Machine-learning estimates, not calculations

Q: What does ML-predicted r2SCAN+rVV10 give for hexagonal WN(10-10) on tetragonal Mo3B2(100)?
A: The work of separation is 2.93 J/m².

Q: What does ML-predicted r2SCAN+rVV10 give for Al3Sc(111) in contact with Zr-terminated Zr2SnC(0001) (211 MAX type) (remark: this method has passed no lab check, and failed one on pairs that react)?
A: The work of separation is 3.26 J/m².

Task: estimate the ML-predicted r2SCAN+rVV10 result for wurtz-stannite Cu2MgSiS4(010) on hexagonal LaSeF(0001).
Answer: work of separation 0.44 J/m²

Task: estimate the ML-predicted r2SCAN+rVV10 result for rhombohedral RbHoO2(10-14) on α-ThSiO4(110).
Answer: work of separation 0.88 J/m²

Q: What does ML-predicted r2SCAN+rVV10 give for P63/mmc MoTe2(0001) on Fm-3m ZrO2(111)?
A: The work of separation is 0.47 J/m².

Task: estimate the ML-predicted r2SCAN+rVV10 result for Fe(110) on GaN(10−10) (wurtzite structure) (remark: this method failed its lab check).
Answer: work of separation 2.77 J/m²

Q: What does ML-predicted r2SCAN+rVV10 give for L12 HfIr3(100) on L21 Co2FeAl(100)?
A: The work of separation is 6.43 J/m².

Q: What does ML-predicted r2SCAN+rVV10 give for cubic CoAl(110) on hexagonal Nd(0001)?
A: The work of separation is 3.06 J/m².

Task: estimate the ML-predicted r2SCAN+rVV10 result for Sn(100) in contact with HfO2(210) (polar orthorhombic hafnia structure) (remark: this method failed a lab check: a work of adhesion's change between two substrates).
Answer: work of separation 0.8 J/m²

Task: estimate the ML-predicted r2SCAN+rVV10 result for Pbcn BiVO4(010) on Cmcm Ta3N5(110).
Answer: work of separation 1.03 J/m²

Q: What does ML-predicted r2SCAN+rVV10 give for Pm-3m CuAu3(100) on F-43m AlP(110) (remark: this method failed a lab check: work of separation)?
A: The work of separation is 1.81 J/m².

Q: What does ML-predicted r2SCAN+rVV10 give for fcc Ag(100) on hexagonal MgTe(10-10) (remark: this method failed a lab check: work of separation)?
A: The work of separation is 0.87 J/m².